AgMgAlTe3 in Cm, (010) surface by ML-r2SCAN => ionization energy 5.49 eV
amorphous 81.6ZrO<sub>2</sub>-8.4La<sub>2</sub>O<sub>3</sub>-3.4Ta<sub>2</sub>O<sub>5</sub>-6.7HfO<sub>2</sub> (mol%) by ML-r2SCAN+rVV10 (remark: a learned potential made the glass) => density 6.06 g/cm³
Sr3TaZn9Co in Pnma, (210) surface by ML-r2SCAN => surface energy 0.91 J/m²
Nb<sub>3</sub>TiO<sub>6</sub> in P6<sub>3</sub>22 by ML-r2SCAN+U => hole mass 1.34 m_e
Cmcm ZrSi(001) contact to P-3m1 CaMg<sub>2</sub>Bi<sub>2</sub>(0001) by ML-r2SCAN+rVV10 with HSE06 band edges (remark: this method failed a lab check) => electron barrier 0.67 eV
Si<sub>8</sub>Zn (301) in I4/mmm by ML-r2SCAN => work function 4.76 eV
Al<sub>4</sub>GeSb<sub>2</sub>Te in I-42m by ML-r2SCAN+rVV10 => formation energy -0.23 eV per atom
SnSr<sub>2</sub>GeO<sub>6</sub> in I4/m by ML-r2SCAN => electronic permittivity by r2SCAN 4.06
Zr3V9Si2Te6O3 in Cm by ML-r2SCAN => formation energy -1.14 eV per atom
SnNiMg in Pnma by ML-r2SCAN (remark: without LO-TO splitting) => highest zone-center phonon 260 cm⁻¹
a-SiO<sub>2</sub>/a-HfO<sub>2</sub> heterostructure with a ternary oxide interlayer of 50 cation% Li and 50 cation% Th by ML-r2SCAN (remark: a learned potential made the glass; this method failed a lab check; the HfO2 is largely crystalline) => threshold shift -0.705 V
amorphous Te59Al27Ta14 oxynitride with 17% N by an ML model of a learned potential => density 4.81 g/cm³